Estimates for ideal, clean interfaces

Crystal, Functional, Remark, Work of separation (WoS) [J/m2]
TaN(10-10) (P-6m2) deposited on ScAlN2(010) (Pmc2_1) [wurtzite (10-10)], ML-predicted r²SCAN+rVV10, this method failed a lab check: work of separation, 2.4
Pm-3m Ti3AlN(111) on P63/mmc Hf3Al3C5(0001), ML-predicted r²SCAN+rVV10, -, 3.2